Estimates for ideal, clean interfaces

P63/mmc AuSn(10-11)/Pm-3m Ca3PN(100); ML-estimated r²SCAN+rVV10 (remark: this method failed a lab check: work of separation); work of separation: 1.48 J/m²
R-3m Pt2Te3(0001)/I4/m Ta4N5(001); ML-estimated r²SCAN+rVV10; work of separation: 1.03 J/m²
Im-3m Fe(111)/P63/mcm Hf5Ge3(0001); ML-estimated r²SCAN+rVV10; work of separation: 4 J/m²
Mg(0001) coating on Y2Si2O7(110); ML-estimated r²SCAN+rVV10 (remark: this method failed a lab check: a work of adhesion's change between two substrates); work of separation: 0.82 J/m²